Crystal & Space group & System & Functional & Remark & Result \\
\hline
YWO$_4$Br & No. 12 & - & ML-DFT-HSE06 & - & electronic permittivity 3.36 \\
Sc$_2$Ru$_2$S$_7$ & No. 227 & Bi incorporated on the Ru sublattice (BiRu), in the growth limit that most favours this defect & ML-r²SCAN with HSE06 band edges & further charges may be stable & formation energy with Fermi level in mid gap 1.63 eV \\
Sc$_2$RuGe$_2$ & No. 12 & - & ML-DFT-r2SCAN & - & estimated band gap 0.00 eV \\
Mo$_4$O & No. 14 & - & ML-DFT-r2SCAN & - & estimated band gap 0.00 eV \\
Os(0001) on KTaO3(110) (cubic perovskite structure) & - & - & ML-r²SCAN+rVV10 with HSE06 band edges & - & electron barrier 0.00 eV \\
KAs (001) on a germanium (110) substrate & - & - & ML-r²SCAN+rVV10 with HSE06 band edges & - & valence offset (film less substrate) -0.44 eV \\
Y3SbSe6 & P-1 & - & ML-DFT-r2SCAN & - & electronic permittivity by r2SCAN 7.92 \\
a-Si$_{0.74}$Hf$_{0.19}$P$_{0.07}$O$_{2.035}$ & - & - & ML-DFT-r2SCAN & a learned potential made the glass & static dielectric constant 5.23 \\
K$_6$NiSi$_2$O$_8$ & No. 2 & - & ML-r²SCAN+U & - & estimated band gap 2.94 eV \\
Ra$_4$Mg$_4$SiC$_7$O$_{24}$ & No. 11 & (2 0 -1) slab & ML-DFT-r2SCAN & - & ionization energy 5.66 eV \\
Ti$_3$V & No. 167 & - & ML-DFT-r2SCAN & - & phonon-limited resistivity at 300 K 133 μΩ cm \\
amorphous Co$_{0.54}$Ta$_{0.09}$P$_{0.37}$ alloy & - & - & ML-DFT-r2SCAN & a learned potential made the glass & formation energy -0.36 eV/atom \\
Na$_2$Mg$_2$Gd(AsO$_4$)$_3$ & No. 5 & - & ML-DFT-r2SCAN & - & shear modulus 48.3 GPa \\
Sn$_3$P$_2$O$_8$ & No. 64 & - & ML-r²SCAN+U & without LO-TO splitting & highest zone-center phonon frequency 1164 cm-1 \\
NaAgMoO4 & Imma & neutral O vacancy, O-rich & ML-DFT-r2SCAN & - & formation energy 3.92 eV \\
HgCuO$_2$ & No. 31 & Ni incorporated on the Cu sublattice (NiCu) & ML-r²SCAN with HSE06 band edges & further charges may be stable & transition level above valence band (+1/0) 1.07 eV \\
germanium ditelluride & No. 122 & (1 0 1) slab & ML-r²SCAN+rVV10 & - & ionization energy 5.07 eV \\
Zn0.1875Cd0.8125Se/Al0.4375Ga0.5625Sb on InAs(001) & - & - & ML-HSE06 + spin-orbit coupling & this method failed a lab check & electron barrier from the first layer into the second 1.04 eV \\
a-Te$_{0.68}$Bi$_{0.22}$Si$_{0.1}$O$_{1.89}$ & - & - & ML-r²SCAN+rVV10 & a learned potential made the glass & formation energy -1.34 eV/atom \\
Tl$_5$NpS$_4$ & No. 65 & - & ML-r²SCAN+rVV10 & - & plasma frequency 0.72 eV \\
Ba5P4O15 & P-3m1 & Ba and P on each other's sites, charge: 0 & ML-DFT-r2SCAN & - & energy to exchange two nearby atoms 6.98 eV \\
YMnCo$_2$B$_2$ & No. 191 & neutral Co vacancy (VCo), Co-rich & ML-DFT-r2SCAN & - & formation energy 1.71 eV \\
β-YInO$_3$/β-Al$_{1.5}$In$_{0.5}$O$_3$ interface (substrate: β-Al$_{1.25}$In$_{0.5}$Ga$_{0.25}$O$_3$(001)) & - & - & an ML model of a dielectric-dependent hybrid + spin-orbit coupling & this method failed a lab check & hole barrier from the first layer into the second 0.64 eV \\
sodium metaniobate & No. 167 & O vacancy (VO) & ML-r²SCAN with HSE06 band edges & further charges may be stable & transition level above valence band (+1/0) 3.74 eV \\